Surrogate-model predictions for materials that may not exist.

We ran ML-DD-RSH-CAM on a missing tellurium atom (V_{Te}) in NbRbTe3 (C2/m) (remark: further charges may be stable) and found that its transition level below conduction band (+1/0) is 0.18 eV.
We ran ML-r2SCAN+rVV10 shifted to the HSE06 gap on C7H6CuMo2N4O7 (P-1) and found that its refractive index at long wavelengths is 1.97.
We ran ML-r2SCAN on TaLuO4 (P2/c) and found that its mean longitudinal polar phonon is 68.1 meV.
We ran ML-r2SCAN on ZrCuIn5 (P4/mmm) and found that its resistivity times mean free path along worst axis is 18.8 ×10⁻¹⁶ Ω m².
We ran ML-r2SCAN on GdSc4Fe5 (P4/m) and found that its magnetisation is 0.217 T.
We ran ML-r2SCAN on Pt3VHf2 (R-3m) and found that its resistivity times mean free path is 17.5 ×10⁻¹⁶ Ω m².
When Au4Pt3MgSr2 (P-4m2) is calculated with ML-r2SCAN, the absorption of a small sphere in water (700 to 1350 nm) is 6.80 μm²/μm³.
When Nb2CdSr3S9 (C2) is calculated with ML-r2SCAN, the distance to the next valence band is 0.088 eV.
We ran ML-r2SCAN+rVV10 with HSE06 band edges on Fm-3m LiCl(100) on P21/c LaTaO4(001) and found that its conduction offset (film less substrate) is 2.57 eV.
We ran ML-r2SCAN on PdCo2Hf8 (C2/m) and found that its absorption of a small sphere in water (400 to 700 nm) is 13.1 μm²/μm³.
We ran ML-r2SCAN on PdRb2Br3Cl (P-1) (at T = 300 K) and found that its tunnelling percent of conductivity is 17.9.
We ran ML-r2SCAN on NaCa2IO6 (Cc) and found that its vibrational free energy (1000 K) is -221 meV/atom.
When RuLa6Se5 (Fmmm) is calculated with ML-r2SCAN+rVV10, the log moment slope with log volume is 3.80.
We ran ML-r2SCAN+U on CaZn2BeO4 (I-42m) (at 300 K) and found that its heat capacity weighted anharmonic linewidth percent of frequency is 1.65.
When P3BrCl14 (P2_1/c) is calculated with ML-r2SCAN+rVV10, the electron mass (along c) is 3.2 m_e.
We ran ML-r2SCAN on Fe3Zn5N5 (C2) and found that its states at Fermi level is 0.134 per eV per atom.
We ran ML-r2SCAN shifted to the HSE06 gap+SOC on AgNaGeBr4 (P1) and found that its refractive index at 589 nm is 2.23.
We ran ML-r2SCAN on Ru5Ge3 (P321) and found that its bulk over shear modulus is 2.48.
We ran ML-r2SCAN on RhZr6Si2 (P-3) and found that its interband ε2 (2 eV) is 21.5.
We ran ML-r2SCAN+rVV10 on C10H11N3O4 (P-1) and found that its electron density of states mass is 7.9 m_e.
When GeNiP (Pnma) is calculated with ML-r2SCAN, the elastic constant (C66) is 92.9 GPa.
We ran ML-r2SCAN on Hg4Zr6Sc3B16 (P3m1) and found that its daylight through a 10 nm film is 25.1 %.
When Sr3BIrC6 (P4/nmm) is calculated with ML-r2SCAN+rVV10, the bulk over shear modulus is 2.31.
We ran ML-r2SCAN on Al4In3AgBa2 (P-4m2) and found that its rms Fermi velocity is 6.24 ×10⁵ m/s.